crystal & symmetry & system & functional & remark & result \\
\hline
LuMg2Se3 & P-3m1 & (10-12) surface & ML-DFT (r2SCAN) & - & workfunction 2.56 eV \\
cubic TlCr$_2$Te$_4$ & Fd$\bar{3}$m & - & ML-DFT (PBEsol) & - & electrical resistivity at 300 K 92 uOhm cm \\
monoclinic Ga$_2$Se$_3$ (010) surface & Cc & from the bulk band edges & ML-hybrid DFT (HSE06) & - & valence band maximum below the vacuum level 6.00 eV \\
monoclinic KNbO$_2$(SeO$_4$)·H$_2$O & P2$_1$/c & - & ML-DFT (r2SCAN) & - & average lattice thermal conductivity κ$_L$ at room temperature without isotope scattering (Boltzmann transport equation, r2SCAN) 1.14 W m⁻¹ K⁻¹ \\
monoclinic Ga$_2$Zr$_2$O$_7$ (001) surface & C2/m & - & ML-DFT (r2SCAN) & - & valence band maximum below the vacuum level 7.46 eV \\
Al(111) on SiO2(101) (α-cristobalite structure) & - & - & ML-r2SCAN+rVV10 with HSE06 band edges & - & Schottky barrier Φ$_n$ 3.25 eV \\
YAg/CdS (10$\bar{1}$0) interface & - & - & ML-r2SCAN with HSE06 band edges & this method failed a lab check & Schottky barrier Φ$_n$ -0.13 eV \\
orthorhombic CaSb$_2$O$_6$ & Pmn2$_1$ & - & ML-DFT (r2SCAN) & - & predicted E$_{gap}$ 2.43 eV \\
cubic CaLa$_6$Zn$_5$ & Fm$\bar{3}$m & - & ML-DFT (PBEsol) & - & shear modulus 21.9 GPa \\
Ti$_{0.6}$Ta$_{0.4}$O$_{2.2}$ in contact with 4H-SiC & - & - & ML-r2SCAN with hybrid band edges & a learned potential made the glass; this method failed a lab check & ΔE$_c$ (barrier for electrons) -0.11 eV \\
non-crystalline (SiO$_2$)$_{0.623}$(HfO$_2$)$_{0.284}$(Al$_2$O$_3$)$_{0.093}$ & - & - & ML-r2SCAN+rVV10 & a learned potential made the glass & density 4.07 g/cm3 \\
Zr7C6Bi2 & P-3m1 & - & ML-DFT (r2SCAN) & - & heat of formation -0.89 eV atom⁻¹ \\